Estimates, from a fitted model

For each compound: ML-estimated refractive index; ML-estimated atomic volume [Å³]; ML-estimated Debye temperature θ_D [K]; ML-estimated bulk modulus K [GPa]
K3MnPCO7 1.56 14.38 371 49.6
Mg3SiI2O4 (Pnma, orthorhombic) 1.79 18.71 321 49.1
Li2HfO3 (lithium hafnate) 1.91 10.23 488 104
Zn7Si3O12F2 1.70 11.85 440 125
Rb2NaGaF6 1.42 14.91 345 44.6
Cu2HfSnO6 2.15 11.40 424 143
K0.7Na0.3AlSiO4 1.53 13.94 505 56
CaP6O13 1.58 14.11 382 34.0
Zn2CZrN4 2.21 13.17 372 107
Cs2NiP4H8O16 1.53 12.77 321 26.8
KCoI3 2.04 35.4 119 14.3
Sr0.0723Cd0.398Sn0.0128Pb0.516F2 1.70 15.26 242 64
TiAg2Ru2F14 1.78 14.12 226 28.0
Sr2In4Ag9Sb3S17 2.83 22.7 202 44.5
Sm2P3H5O10 1.67 11.75 369 51
Cs2SiI6 2.15 43.2 96.6 10.8
CsGaSn0.4Ti0.6O4 1.83 16.46 336 68
ErNaTe2O8 1.89 12.57 375 107
Li3CoCAsO7 1.68 10.46 479 68
InMnS6Sb 3.02 21.9 249 37.5
Ca2MnTeO6 1.92 12.17 487 144
KAlP2S7 (P21/c, monoclinic) 2.07 24.7 232 17.2
Cu4ClO6H 2.06 12.12 301 56
Rb2MnF4(H2O)2 1.44 13.08 291 32.4